ML estimates for materials that may not exist.

[ML-r2SCAN+rVV10] monolayer WSi2N4 on TiC(100): unrelaxed work of separation = 0.4 J/m²
[ML-r2SCAN] (10-13) AgScS2 surface (space group P-3m1): ionization energy = 5.8 eV
[ML-r2SCAN+rVV10] Na(110) (Im-3m)/FePt(100) (P4/mmm) stack (remark: this method failed a lab check): work of separation = 1.9 J/m²
[ML-r2SCAN+rVV10] amorphous (In2O3)0.527(ZnO)0.26(GeO2)0.214 (remark: a learned potential made the glass): Young's modulus = 102 GPa
[ML-r2SCAN+rVV10] FrAgMgTe2 (space group I-4m2): estimated band gap = 1.9 eV
[ML-r2SCAN+rVV10] (01-12) AgInS2 surface (space group R-3m): ionization energy = 5.9 eV
[ML-r2SCAN with HSE06's shift] amorphous Ag10Ge33Te35Se22 (remark: a learned potential made the glass; this method failed a lab check): estimated Tauc gap = 0.5 eV
[ML-r2SCAN] Sr6Ca15Mn2Nb4Ni24 (space group Cmce): formation energy = -0.1 eV per atom
[ML-PBEsol] (1 0 3) CsZnTl4 surface (space group Immm): surface energy = 0.3 J/m²
[ML-RPBE] Ti3VFe5Si3C2 (space group Cmmm), (010) surface: adsorption energy of S by RPBE = -1.9 eV
[an ML model of a dielectric-dependent hybrid + spin-orbit coupling] β-AlGaO3/β-In0.5Ga1.5O3 heterostructure, (001) orientation, at the in-plane lattice constant of β-Al0.75In0.5Ga0.75O3 (remark: this method failed a lab check): hole barrier from the first layer into the second = -0.1 eV
[ML-DD-RSH-CAM] Cs3K2RbCl6O24 (space group P21), Li on K's site (remark: further charges may be stable): transition level above valence band (+1/0) = 3.0 eV